Machine-learning estimates for real and hypothetical materials (not first-principles results)

With ML-r2SCAN+rVV10, we obtain for LaCrAs$_{4}$O$_{13}$ [R3m, no. 160] an estimated band gap E$_{g}$ of 3.09 eV.

Calculations on single-layer GaS supported on TiN(100) with ML-r2SCAN+rVV10 with HSE06 band edges (remark: this method failed a lab check) yield an electron Schottky barrier of 0.23 eV.

With ML-r²SCAN, we obtain for Sr$_{5}$GeP$_{2}$ [C2/c, no. 15] a formation energy from the elements of -1.00 eV per atom.

Calculations on $\mathrm{F_{O}}$ in BiVO$_{4}$ (bismuth vanadate) [I4$_{1}$/amd, no. 141] with ML-HSE06 (remark: further charges may be stable) yield a trap level E$_{t}$ − E$_{v}$ (0/-1) of 3.56 eV.

Calculations on orthorhombic BaZnOS(010) contacted by monoclinic Sr$_{2}$Ru$_{3}$O$_{10}$(10-1) with ML-r2SCAN+rVV10 with HSE06 band edges (remark: this method failed a lab check) yield an electron Schottky barrier of 2.45 eV.

With ML-r²SCAN, we obtain for MgZn3S4 [Pmc21] a r2SCAN-BTE orientationally averaged lattice thermal conductivity at 300 K in the isotopically pure limit of 17.5 W/(m K).

With ML-r2SCAN with HSE06 band edges, we obtain for $\mathrm{H_{i}}$ in Er$_{4}$Zr$_{2}$MnCr$_{2}$S$_{4}$O$_{10}$ [Pnma, no. 62] (growth conditions most conducive to defect formation) (remark: further charges may be stable) an energy of defect formation with the Fermi level at the gap centre of 1.51 eV.

With ML-r2SCAN+rVV10, we obtain for SiO$_{2}$-B$_{2}$O$_{3}$-ZrO$_{2}$ glass (molar ratio 62.1:13:24.9) (remark: a learned potential made the glass) an elastic modulus (E) of 59 GPa.

With ML-r²SCAN, we obtain for LiY$_{2}$O$_{3}$ [Cmcm, no. 63] a G of 76 GPa.

With ML-r²SCAN, we obtain for UTa4CdHg5O18 [P-3] a static dielectric constant κ of 39.7.

Calculations on $\mathrm{Dy_{Hf}}$ in CaHf$_{15}$O$_{31}$ [P1, no. 1] with ML-r2SCAN with HSE06 band edges (remark: further charges may be stable; 4f levels left out) yield a trap level E$_{t}$ − E$_{v}$ (0/-1) of 0.84 eV.

Calculations on BaErAgO3 [C2/m] with ML-r²SCAN yield a G of 36.2 GPa.

Calculations on AlGaN$_{2}$(0001) covered by Ta$_{2}$Co with ML-r²SCAN yield an interfacial energy of 1.03 J/m2.

Calculations on I4/mmm K2HgO2(001) on Fd-3m Ge(100) with ML-r2SCAN+rVV10 (remark: this method failed a lab check) yield an ideal work of separation (W$_{sep}$) of 0.55 J/m2.

Calculations on $\mathrm{Hg_{As}}$ in KRaHgAs [F-43m, no. 216] (growth conditions most conducive to defect formation) with ML-r2SCAN+rVV10 with HSE06 band edges (remark: further charges may be stable) yield an energy of defect formation with the Fermi level at the gap centre of 0.57 eV.

Calculations on SiGe(001) covered by MnSb with ML-r2SCAN with HSE06 band edges (remark: this method failed a lab check) yield an electron Schottky barrier of 0.60 eV.

Calculations on the orthorhombic Zn$_{2}$SnO$_{4}$(001) [spinel (100)]/stannite Ag$_{2}$ZnSnS$_{4}$(001) interface with ML-r2SCAN+rVV10 with HSE06 band edges yield a hole barrier from the film into the substrate of -1.15 eV.

With ML-r²SCAN, we obtain for LaAg [Pm-3m] an electron-phonon resistivity at 300 K of 33.9 micro-ohm cm.

With ML-r2SCAN, quasi-harmonic to first order, we obtain for Th$_{3}$Te [P4/nmm, no. 129] a direction-averaged linear expansion coefficient α$_{L}$(300 K) computed with the r2SCAN functional of 10.9 ppm/K.

With ML-r²SCAN, we obtain for KNa$_{13}$LaTcSi$_{4}$O$_{20}$ [I-4, no. 82] an estimated band gap E$_{g}$ of 0.91 eV.

With ML-r²SCAN, we obtain for Sr$_{2}$Sc$_{2}$Sn$_{2}$O [I4/mmm, no. 139] a G of 38.7 GPa.

With ML-HSE06, we obtain for Ra$_{3}$SrLa$_{3}$Ag$_{3}$GeSe$_{12}$ [P-1, no. 2] an estimated band gap E$_{g}$ of 1.96 eV.

With ML-r2SCAN+rVV10, we obtain for two-layer V$_{2}$Te$_{2}$O$_{7}$F$_{2}$ (remark: this method failed a lab check) a work of adhesion (W$_{ad}$) of 0.795 J/m2.

With ML-r2SCAN+rVV10, we obtain for C$_{10}$H$_{20}$O$_{2}$Si [P-1, no. 2] a G of 5.0 GPa.